Output of a DFT surrogate for materials that may not exist (not simulated directly):

[ML-r²SCAN+rVV10] Ge₀.₃₆Si₀.₃₂S₀.₂₄Sc₀.₀₈ glass (remark: a learned potential made the glass): volumetric mass density = 3.59 g/cm³
[ML-r²SCAN+rVV10] Ti₀.₅₇Bi₀.₂₅Ge₀.₁₈Ox glass (remark: a learned potential made the glass): volumetric mass density = 5.41 g/cm³
[ML-r²SCAN+rVV10] amorphous Ag21Ge24Se40S15 (remark: a learned potential made the glass): volumetric mass density = 5.22 g/cm³
[ML-r²SCAN] amorphous Mn48W28Sc12Co12 (remark: a learned potential made the glass): volumetric mass density = 9.97 g/cm³
[ML-r²SCAN+rVV10] In₀.₃₁Sn₀.₂₇Zn₀.₂₂Ga₀.₂Ox glass (remark: a learned potential made the glass): volumetric mass density = 6.30 g/cm³
[ML-r²SCAN+rVV10] amorphous Sc63Si21Hf10Ta6 oxide (remark: a learned potential made the glass): volumetric mass density = 4.49 g/cm³
[ML-r²SCAN] glassy Co₀.₆₉Nb₀.₁₇B₀.₁₄ (remark: a learned potential made the glass): volumetric mass density = 8.59 g/cm³
[ML-r²SCAN+rVV10] silicon magnesium boron oxynitride glass (Si₀.₅₃Mg₀.₂₄B₀.₂₃O₀.₆₅₈N₀.₆₅₈) (remark: a learned potential made the glass): volumetric mass density = 2.66 g/cm³
[ML-r²SCAN+rVV10] amorphous Zr71Nb29 oxide (remark: a learned potential made the glass): volumetric mass density = 5.28 g/cm³
[ML-r²SCAN+rVV10] Te₀.₅₇Ag₀.₃₁Ge₀.₁₂ glass (remark: a learned potential made the glass): volumetric mass density = 6.73 g/cm³
[ML-r²SCAN+rVV10] tantalum-tellurium glass (10 at.% Ta and 90 at.% Te) (remark: a learned potential made the glass): volumetric mass density = 5.92 g/cm³
[ML-r²SCAN+rVV10] S₀.₄₈Si₀.₃₉Ag₀.₁₃ glass (remark: a learned potential made the glass): volumetric mass density = 3.05 g/cm³
[ML-r²SCAN+rVV10] W₀.₃₈Hf₀.₂₄Zr₀.₂Nb₀.₁₈Ox glass (remark: a learned potential made the glass): volumetric mass density = 5.94 g/cm³
[ML-r²SCAN] amorphous Co60B30Si10 (remark: a learned potential made the glass): volumetric mass density = 7.54 g/cm³
[ML-r²SCAN+rVV10] Y₀.₇₈Zr₀.₁₃Nb₀.₀₉Ox glass (remark: a learned potential made the glass): volumetric mass density = 5.21 g/cm³
[ML-r²SCAN+rVV10] amorphous Ti36Bi32Te19Si13 oxide (remark: a learned potential made the glass): volumetric mass density = 5.74 g/cm³